Pd(111) contact to 1L ZrS2 / ML-r2SCAN+rVV10 with HSE06 band edges (remark: this method failed a lab check) / electron barrier 0.62 eV
LaGaO3/CaGe0.5Sn0.5O3 heterostructure (substrate: SrTiO3(001)) / an ML model of a dielectric-dependent hybrid+SOC (remark: this method failed a lab check) / electron barrier from the first layer into the second -1.60 eV
K2Te (112) (Pnma, #62) / ML-r2SCAN+rVV10 / surface energy 0.31 J/m2
amorphous As38Y27Sr22Al13 oxide / ML-r²SCAN (remark: a learned potential made the glass) / formation energy -2.91 eV/atom
amorphous Si36Ti34La24Sr6 oxide / ML-r²SCAN (remark: a learned potential made the glass) / formation energy -3.22 eV/atom
Ba5Tl3O (C2) / ML-r²SCAN / shear modulus 11.8 GPa
SrNi2Ge2O7 (Fmm2, #42) / ML-r2SCAN+U / electron effective mass 0.44 m_e
BaLaRe2Si (P21, #4) / ML-r²SCAN / bulk modulus 63 GPa
amorphous Nb43Ta38Hf12Al7 oxide / ML-r2SCAN+rVV10 (remark: a learned potential made the glass) / formation energy -3.02 eV/atom
amorphous MgO-WO3-Ta2O5 (molar ratio 72.3:21.3:6.4) / ML-r2SCAN with HSE06's shift (remark: a learned potential made the glass; this method failed a lab check) / predicted Tauc gap 4.44 eV
amorphous Zr51Se43As6 / ML-r2SCAN+rVV10 (remark: a learned potential made the glass) / Young's modulus 81 GPa
R-3m Sb(0001) on Pnma LaBO3(011), fit 2 / ML-r2SCAN+rVV10 with HSE06 band edges (remark: this method failed a lab check) / electron barrier 4.70 eV
Ag5PSe4Cl2 (Amm2, #38) / ML-r²SCAN (remark: without LO-TO splitting) / highest zone-center phonon 420 cm-1
CaSc2S4 (Fddd, #70), Sc antisite on the Ca site (Sc_Ca) / ML-r2SCAN with HSE06 band edges (remark: further charges may be stable) / transition level above valence band (0/-1) 2.51 eV
TiPdSi (P21/m, #11) / ML-r²SCAN / formation energy -0.84 eV/atom
Li2GeO2 (001) (P21/m, #11) / ML-r2SCAN+rVV10 / ionization potential 4.52 eV
Rb9Na3Al2Se8 (P4/nnc, #126) / ML-HSE06 / predicted band gap 2.08 eV
C28H10F10 (001) (P-1, #2) / ML-r2SCAN+rVV10 / surface energy 0.11 J/m2
Sc4W2Si3C3 (C2/c) / ML-r²SCAN / plasma frequency 2.33 eV
Zn3AuGaS5 (P1), (010) surface / ML-r2SCAN+rVV10 / ionization potential 5.99 eV
Pb0.5Ca0.5TiO3/KNb0.25Ta0.75O3 heterostructure (substrate: Ba0.5Pb0.5TiO3(001)) / an ML model of a dielectric-dependent hybrid+SOC (remark: this method failed a lab check) / hole barrier from the first layer into the second 1.34 eV
Sr2Cu(AsO4)2 (C2/m, #12) / ML-r²SCAN / electron effective mass 11.5 m_e
Sc3TaS8 (R3m, #160) / ML-r2SCAN+rVV10 / bulk modulus 40.7 GPa
Sc5Se6S2 (P4332) / ML-r2SCAN+rVV10 / bulk modulus 50.2 GPa